Estimates for ideal, clean interfaces

## V5Si3(110)/ZrGeO4(112)
surrogate r2SCAN+rVV10 results
remark: this method failed a lab check: work of separation
work of separation: 2.96 J/m²